Formula; Symmetry; Method; ΔE_f [eV/atom]
RbSr2Pt8; Cm; ML-DFT-r2SCAN; -0.57